| Formula | Functional | Remark | Work of separation [J/m^2] |
|---|---|---|---|
| Amm2 BaTiO3(100) on P21/c As2S3(010) | ML-r2SCAN+rVV10 | this method failed a lab check | 0.5 |